Q: What does ML-r²SCAN+rVV10 with HSE06 band edges give for C2/c Pd5B2(201) on C2/c Y2SiO5(20-1) (remark: this method failed a lab check)?
A: The Schottky barrier to the valence band is 3.72 eV.

Task: estimate the ML-r²SCAN shifted to the HSE06 gap result for orthorhombic AlBeLi<sub>3</sub>O<sub>8</sub>Si<sub>2</sub> (space group P2<sub>1</sub>2<sub>1</sub>2, No. 18).
Answer: double refraction at long wavelengths 0.0048

Q: What does ML-r2SCAN meta-GGA give for orthorhombic CrGa<sub>2</sub>Ti<sub>8</sub> (space group Immm, No. 71)?
A: The μ<sub>0M</sub> is 0.015 T.

Task: estimate the ML-r²SCAN+rVV10 with HSE06 band edges result for Ca<sub>3</sub>VN<sub>3</sub>(001) (Cmcm) on a NaLuS<sub>2</sub>(0001) (R-3m) substrate, lattice match 2.
Answer: band offset CBM(film) − CBM(substrate) -0.03 eV

Q: What does ML-r2SCAN meta-GGA give for SrSiBPt3 (space group P6/mmm)?
A: The N(E<sub>F</sub>) with SOC is 0.471 per eV per atom.

Q: What does ML-r2SCAN meta-GGA give for monoclinic Ca<sub>3</sub>RhSn<sub>3</sub> (space group C2/m, No. 12)?
A: The atomic volume is 26.7 Å³/atom.

Q: What does ML-r²SCAN+rVV10 give for Nb<sub>3</sub>Au(110) (Pm-3n) grown on SrTiO<sub>3</sub>(100) (Pm-3m)?
A: The interfacial dipole energy is 0.18 eV.

Q: What does ML-r²SCAN+U give for Cs2Mo4O13 (space group R3)?
A: The log-log slope of magnetic moment versus volume is 0.01.

Task: estimate the ML-r²SCAN+rVV10 shifted to the HSE06 gap result for triclinic ordered RbI<sub>0.5</sub>Br<sub>0.25</sub>Cl<sub>0.25</sub> (space group P-1, No. 2).
Answer: direct absorption edge (α = 10 μm⁻¹) 5.84 eV

Q: What does ML-r²SCAN+rVV10 and r²SCAN give for triclinic ordered Mg<sub>0.5</sub>Cd<sub>0.5</sub>AlGaSe<sub>3</sub>S (space group P-1, No. 2)?
A: The position of the strongest infrared absorption band is 382 1/cm.

Q: What does ML-r2SCAN meta-GGA give for MgLa6O10 (space group Cm)?
A: The electron-polaron mass m<sub>pol</sub> is 2.86 m_e.

Task: estimate the ML-r2SCAN meta-GGA result for monoclinic B<sub>2</sub>Hf<sub>3</sub>N (space group C2/c, No. 15).
Answer: bare Drude plasma energy 3.76 eV